These calculated values have been blurred a little, so none is exact.

If you need the E_seg,min for Ti in Cu at 900 K, approximate r²SCAN gives about -0.69 eV.
Turning to the Ru host with Ba solute at T = 850 K, the approximate r²SCAN E_seg,min amounts to about -2.88 eV.
For the E_seg,min for fluorine in hexagonal close-packed cobalt at 550 K, the approximate r²SCAN value is about -0.7 eV.
The E_seg,min that approximate r²SCAN assigns to the Ru host with Mg solute at T = 550 K is about -0.41 eV.
The approximate r²SCAN number for the E_seg,min of the Co host with K solute at T = 400 K is about -2.91 eV.
Note on the Mo host with Os solute at T = 400 K: E_seg,min with approximate r²SCAN is -1.4 eV.
The approximate r²SCAN result for the E_seg,min of the W host with Pb solute at T = 650 K is about -2.7 eV.
